Estimated by a model fitted to DFT

## wurtzite AlN, O substituting for N paired with P on the N site
surrogate HSE06 results
remark: shallow levels aren't counted
ε(+1/-1) referenced to the valence band edge: 4.87 eV

## theta-Al2O3 (space group C2/m), Hf_Al-Sc_Al pair
estimated HSE06 results
remark: shallow levels aren't counted
(+1/0) level measured from the valence band maximum: 5.39 eV

## monoclinic HfO2, 1NN complex of the Sr_Hf substitutional defect with Cd at a site normally held by Hf
ML-HSE06 results
remark: shallow levels aren't counted
(-2/-4) level measured from the valence band maximum: 2.13 eV

## β-Si3N4, B_Si substitutional defect adjacent to substitutional La on the Si site
surrogate HSE06 results
remark: shallow levels aren't counted
position of the +1/0 level above the VBM: 0.41 eV